Learned estimates of DFT results for known or invented materials (not calculations).

With ML-r2SCAN+rVV10, we obtain for Fm-3m LaS(100) on I4/mmm Bi2O2Se(112) (remark: this method failed a lab check) a work of separation per unit area of 1.53 J/m^2. With ML-r2SCAN+rVV10, we obtain for P2_1/c La2Si2O7(011) deposited on R-3m NaHoS2(0001) (remark: this method failed a lab check) a work of separation per unit area of 1.25 J/m^2. Calculations on Pm-3m NdHg(111) deposited on Immm RbO(001) with ML-r2SCAN+rVV10 (remark: this method failed a lab check) yield a work of separation per unit area of 0.51 J/m^2. Calculations on Fm-3m Pt(111) on Pnma Pd3B(010), fit 2 with ML-r2SCAN+rVV10 (remark: this method failed a lab check) yield a work of separation per unit area of 3.49 J/m^2. With ML-r2SCAN+rVV10, we obtain for Fm-3m Au(111) deposited on Fm-3m LiF(100) (remark: this method failed a lab check) a work of separation per unit area of 0.42 J/m^2. With ML-r2SCAN+rVV10, we obtain for P6_3/mmc InSe(0001) deposited on R-3m Ba3V2O8(01-15) (remark: this method failed a lab check) a work of separation per unit area of 0.30 J/m^2. With ML-r2SCAN+rVV10, we obtain for Pnma ZrGe(001) deposited on P2_1/c La2Si2O7(011) (remark: this method failed a lab check) a work of separation per unit area of 1.05 J/m^2. With ML-r2SCAN+rVV10, we obtain for Fd-3m Si(111) deposited on Cmce BaB2Se6(001) (remark: this method failed a lab check) a work of separation per unit area of 1.20 J/m^2. Calculations on F-43m TiPtSn(110) on R-3m RbLaO2(0001) with ML-r2SCAN+rVV10 (remark: this method failed a lab check) yield a work of separation per unit area of 0.37 J/m^2. Calculations on Fm-3m Pt(100) deposited on P-3m1 HfTe2(0001) with ML-r2SCAN+rVV10 (remark: this method failed a lab check) yield a work of separation per unit area of 1.48 J/m^2. With ML-r2SCAN+rVV10, we obtain for Pm-3m Sc3InN(111) deposited on Fm-3m BaF2(110) (remark: this method failed a lab check) a work of separation per unit area of 0.88 J/m^2. Calculations on F-43m AlAs(111)A on P63/mmc WSe2(0001) with ML-r2SCAN+rVV10 (remark: this method failed a lab check) yield a work of separation per unit area of 0.40 J/m^2. Calculations on Pn-3m Ag2O(110) deposited on I-42d CuAlS2(110) with ML-r2SCAN+rVV10 (remark: this method failed a lab check) yield a work of separation per unit area of 1.36 J/m^2. With ML-r2SCAN+rVV10, we obtain for I41/a CaWO4(001) on Fm-3m CdF2(110), fit 3 (remark: this method failed a lab check) a work of separation per unit area of 0.89 J/m^2. Calculations on Im-3m K(110) on P4/nmm CuMnAs(001) with ML-r2SCAN+rVV10 (remark: this method failed a lab check) yield a work of separation per unit area of 1.07 J/m^2. With ML-r2SCAN+rVV10, we obtain for P4_2/mnm SnO2(110) deposited on I-4 BAsO4(100) (remark: this method failed a lab check) a work of separation per unit area of 1.19 J/m^2. With ML-r2SCAN+rVV10, we obtain for R-3m Sb2Te2Se(0001) deposited on Pn-3m Cu2O(110) (remark: this method failed a lab check) a work of separation per unit area of 0.83 J/m^2. With ML-r2SCAN+rVV10, we obtain for Pnma SrIn2O4(001) deposited on P2_1/c LaVO4(010) (remark: this method failed a lab check) a work of separation per unit area of 1.09 J/m^2. Calculations on R-3m Bi2Te2Se(0001) deposited on Cmce Ba5Sb4(201), lattice match 2 with ML-r2SCAN+rVV10 (remark: this method failed a lab check) yield a work of separation per unit area of 0.54 J/m^2. With ML-r2SCAN+rVV10, we obtain for Pm-3m LaZn(111) on Fd-3m C(111) (remark: this method failed a lab check) a work of separation per unit area of 4.56 J/m^2. Calculations on I4/m Ti5Te4(110) deposited on Pmn2_1 WTe2(001) with ML-r2SCAN+rVV10 (remark: this method failed a lab check) yield a work of separation per unit area of 0.38 J/m^2. Calculations on Pm-3m LaPd3(100) deposited on Pnma SrRuO3(010) with ML-r2SCAN+rVV10 (remark: this method failed a lab check) yield a work of separation per unit area of 3.69 J/m^2. With ML-r2SCAN+rVV10, we obtain for Pm-3m TbZn(100) deposited on Cmcm CsCuO(010) (remark: this method failed a lab check) a work of separation per unit area of 0.80 J/m^2. With ML-r2SCAN+rVV10, we obtain for R-3 CaSnF6(01-12) deposited on P6_3/mmc InSe2(0001) (remark: this method failed a lab check) a work of separation per unit area of 0.21 J/m^2.